Machine-learning estimates, not calculations

Q: What does surrogate HSE06 give for a complex of one Ag atom in place of a host Si atom and Cu at an interstitial site at nearest-neighbour separation in c-Si?
A: The binding energy in the neutral charge state is 1.23 eV.

Task: estimate the surrogate HSE06 result for I on O's site next to Si on Hf's site in polar orthorhombic HfO2.
Answer: neutral-state association energy 1.9 eV